crystal	space group	theory	low-frequency dielectric constant
KNdGeS4	P21, No. 4	ML-r2SCAN and r2SCAN+rVV10	10
CaGaAlSe4	I-4, No. 82	ML-r2SCANh	10
Nb2FeOsSb2	I-42d, No. 122	ML-PBEsol+U	40
ZnAl2GeN4	I-4	ML-r2SCAN meta-GGA	9
Ba2SnO4	P42/ncm	ML-HSE06 hybrid DFT	17
In25FeO39	P1	ML-r2SCAN+U, with HSE06's ε∞	12
Tl3VS4	I-43m, No. 217	ML-r2SCAN and r2SCAN+rVV10	21
Y2ZrTcPb2O10	P21/c, No. 14	ML-r2SCAN meta-GGA	44